Values estimated by a neural network for materials that may not exist (not calculations)

crystal; space group; method; static k value
RhMn3(OH)6Cl3; P-3m1; ML-r²SCAN and HSE06; 7.1
CsAg(NO3)2; Pban; ML-r2SCAN; 6.49
AgFeSb2O7; P21/c; ML-r²SCAN+U and HSE06; 13.7
ordered Mg0.75Cd0.25BeSe2; Pnma; ML-r2SCAN; 8.2
Y3VN5(NH)3; R-3; ML-r²SCAN+U and HSE06; 18.0
Na2Pb2O3; I213; ML-r2SCAN; 11.1
Ba3Zn7Pb9O28; C2/m; ML-r2SCAN; 17.5
BaSiP2; I-42d; ML-r2SCAN; 16.6
CaBi2HfO6; P212121; ML-r²SCAN and HSE06; 31.0
TlBa2Nb3O10; P4/mmm; ML-r²SCAN, with HSE06's ε∞; 109
In2CrF6; P-1; ML-r²SCAN+U and HSE06; 10.1
Na3AlF6; Pna21; ML-r²SCAN+U and HSE06; 6.06
Mg3Sc6Hf2Te16; C2/m; ML-r²SCAN and r²SCAN+rVV10; 21.9
MgMn2WO6; P21/c; ML-r²SCAN+U and HSE06; 31.2
Cs3AsS4; I-43m; ML-r²SCAN and r²SCAN+rVV10; 6.34
MgTlAs; P21/m; ML-HSEsol; 25.7
Mg2Ga17Te14P9; P-1; ML-r2SCAN; 12.0
SrMnP2O7; P21/c; ML-r²SCAN+U and HSE06; 7.7
Sr4TeO6; R-3c; ML-r²SCAN and HSE06; 18.4
BaLu2O4; Cmcm; ML-r2SCAN; 19.4
ZrAs2O7; Pnna; ML-r2SCAN; 8.9
Li3Ta3OTe2F12; P4/n; ML-r²SCANh; 7.0
ReNBr2; Imm2; ML-r²SCANh; 8.7
Ti3H10CN2; P21/c; ML-r²SCAN and r²SCAN+rVV10; 10.9
Ba4MnRuO8; Cmmm; ML-PBEsol; 24.6
C12H8CdN8; C2/c; ML-r²SCAN and r²SCAN+rVV10; 4.09
Ba3Ir2O9; R-3c; ML-r²SCAN and HSE06; 15.8
Cs12Zn3H22N3F11; P-4m2; ML-r2SCAN; 8.6
ordered BiSbTe1.5Se1.5; R3m; ML-r²SCAN and r²SCAN+rVV10; 86
AuBr5O14; P31c; ML-r²SCANh; 6.6
ordered Cd0.5Zn0.5SiP2; I-4; ML-r2SCAN; 11.6
Dy2NiPtO6; R-3; ML-r²SCAN+U, with HSE06's ε∞; 16.8